Output of a DFT surrogate.

[ML-r2SCAN+U] Mg11 Mn7 O24 V6 (P-4m2): electron effective mass m* = 0.52 m_0
[ML-r2SCAN+rVV10] Cd2 F6 Mg1 (C2/m): electron effective mass m* = 0.51 m_0
[ML-DFT-r2SCAN] CuSC2O4NH5 (P-1): electron effective mass m* = 23.0 m_0
[ML-r2SCAN+rVV10] C14H11Cl3Sr4O2 (P-1): electron effective mass m* = 3.4 m_0
[ML-DFT-r2SCAN] Ca3 Sn2 (P4_32_12): electron effective mass m* = 0.87 m_0
[ML-r2SCAN+rVV10] Na3BaSr2As2P (Amm2): electron effective mass m* = 0.37 m_0
[ML-r2SCAN+rVV10] Ba2BiMnS5 (Cmc21): electron effective mass m* = 2.9 m_0
[ML-r2SCAN+rVV10] Li1 Lu1 P2 S6 (C2/c): electron effective mass m* = 1.26 m_0
[ML-r2SCAN+rVV10] Bi1 Cl12 Cs4 Sb1 (I4_1/amd): electron effective mass m* = 1.54 m_0
[ML-DFT-r2SCAN] Ag1 Cs1 F6 Ge1 (P312): electron effective mass m* = 0.64 m_0
[ML-r2SCAN+rVV10] Cu2 Mg2 P2 S5 Sc2 Te6 (P2_1/c): electron effective mass m* = 0.81 m_0
[ML-r2SCAN+rVV10] Rb1 Si1 Te4 Y1 (P2_1/m): electron effective mass m* = 0.65 m_0
[ML-r2SCAN+U+rVV10] Cl17 P1 W6 (C2): electron effective mass m* = 15.9 m_0
[ML-r2SCAN+rVV10] CsRbSiSeS2 (C2/m): electron effective mass m* = 1.18 m_0
[ML-DFT-r2SCAN] As1 Ca2 Li2 N2 P1 S1 (P1): electron effective mass m* = 0.71 m_0
[ML-r2SCAN+rVV10] B1 Ba3 Br3 O3 (P-1): electron effective mass m* = 0.50 m_0